Machine-learning estimates, not calculations

We ran ML-r²SCAN+rVV10 on a film of orthorhombic ScAlO<sub>3</sub> (001) on monoclinic Te<sub>2</sub>O<sub>5</sub> (001) and found that its W<sub>sep</sub> is 1.3 J/m^2.

When Cr(110) on RhSi(001) (FeSi structure) is calculated with ML-r²SCAN+rVV10 (remark: this method has passed no lab check, and failed one on pairs that react), the W<sub>sep</sub> is 3.8 J/m^2.